Formula  Theory  Remark  n-type barrier height [eV]
Pd<sub>3</sub>B on In<sub>2</sub>AsP(110)  ML-r2SCAN with HSE06 band edges  this method failed a lab check  0.00
TiB on Ge(110)  ML-r2SCAN with HSE06 band edges  this method failed a lab check  0.50